Estimates from a network trained on simulations for real and hypothetical materials:

As2Te2O9 in Cc, Te-site N (N_Te) by ML-HSE06 (remark: further charges may be stable) => (0/1−) acceptor level above the valence band 1.6 eV
InSiPS in P1, In vacancy by ML-HSE06 (remark: further charges may be stable) => (0/1−) acceptor level above the valence band 0.1 eV
GaAl3O6 in P-1, Al-site Mg (Mg_Al) by ML-HSE06 (remark: further charges may be stable) => (0/1−) acceptor level above the valence band 0.8 eV
AgCdGaS3 in Cm, missing Cd atom (V_Cd) by ML-r2SCAN with HSE06 band edges (remark: further charges may be stable) => (0/1−) acceptor level above the valence band 0.4 eV
BaMgO2 in Cmcm, Mg-site Li (Li_Mg) by ML-DD-RSH-CAM (remark: further charges may be stable) => (0/1−) acceptor level above the valence band 2.0 eV
LiAlSe2 in I-42d, Se on Al's site by ML-r2SCAN with HSE06 band edges (remark: further charges may be stable) => (0/1−) acceptor level above the valence band 1.9 eV
Ag2CdGeTe2Se2 in C2, Se-site Cl (Cl_Se) by ML-r2SCAN+rVV10 with HSE06 band edges (remark: further charges may be stable) => (0/1−) acceptor level above the valence band 0.7 eV
HgPbP14 in Pnma, P-site Si (Si_P) by ML-r2SCAN with HSE06 band edges (remark: further charges may be stable) => (0/1−) acceptor level above the valence band 0.7 eV